Formula	Symmetry	Functional	F_vib(298 K) [meV per atom]
Ca₂AlWO₆	No. 139	ML-r2SCAN+U	42
Pd5Se7	C2/m	ML-r2SCAN+rVV10	-32
Sc3ZrRu	Fd-3m	ML-DFT (r2SCAN)	-28
BaBiO(AsO4)	P-1	ML-DFT (r2SCAN)	20
Si4H8Cl2NpO3	C2/c	ML-r2SCAN+rVV10	118
Zr₃TiNi₉Pd₃	No. 8	ML-DFT (r2SCAN)	-14
ZnAlF₅	No. 14	ML-DFT (r2SCAN)	32
C₄H₁₀CdO₄F₆N₂	No. 15	ML-r2SCAN+rVV10	158
AlIrSe₃	No. 62	ML-DFT (r2SCAN)	-12
Hg₂MoO₄(TeO₃)	No. 164	ML-DFT (r2SCAN)	12
Co₇Sn₁₆GeTeIr₃	No. 156	ML-DFT (r2SCAN)	-35
WVTeSeS₂	No. 156	ML-r2SCAN+rVV10	-1
Ag₂CdSiS₄	No. 121	ML-r2SCAN+rVV10	-22
KLiGdTaO₅	No. 129	ML-DFT (r2SCAN)	28
HoB₃O₆	No. 29	ML-DFT (r2SCAN)	102
Mg₄As₂Se	No. 227	ML-r2SCAN+rVV10	-12